Formula; Symmetry; Method; Debye temperature [K]
V2FeLiO7; Cc; ML-r2SCAN+U; 477
In2Ba5P6; Pbam; ML-r2SCAN+rVV10; 260
Ca3Ru4Ga4; I-43m; ML-r2SCAN; 326
Sn2GeSi; I-42d; ML-r2SCAN; 303
Ca3Mg2In8Sn6Rh; P4/mmm; ML-r2SCAN; 167
TcZnF6; I-4; ML-r2SCAN+U; 307
La2AuZn4Er3; P-4m2; ML-r2SCAN; 206
Nb3GeAl2C2; P3m1; ML-r2SCAN; 554
Sc4Ag2TeSe7; Fd-3m; ML-r2SCAN+rVV10; 186
Ca3KCsBr8; C2/m; ML-r2SCAN+rVV10; 153
ScTe; Fm-3m; ML-r2SCAN+rVV10; 263
La8B2Sn; C2/m; ML-r2SCAN; 166
NbZn3Y; Cmcm; ML-r2SCAN; 332
Sn2Fe6NF; Fm-3m; ML-r2SCAN+rVV10; 377
Pt3Cu2B2; C2/m; ML-r2SCAN; 271
CaPbNa2S4; P-42m; ML-r2SCAN; 198
Gd4Mg5In; C2/m; ML-r2SCAN; 240
BiY6As2Te3; C2/m; ML-r2SCAN+rVV10; 283
Ti2O5; I-4; ML-r2SCAN+U; 492
Cs2YPaSe4; P2/m; ML-r2SCAN+rVV10; 205
CoRa4SbO8; Cmmm; ML-r2SCAN+U; 291
BaTiP2O8; P-3; ML-r2SCAN; 464
Pd2P3Te; Cm; ML-r2SCAN+rVV10; 291
Zr6AlGa5Sn8; Fm-3m; ML-r2SCAN; 305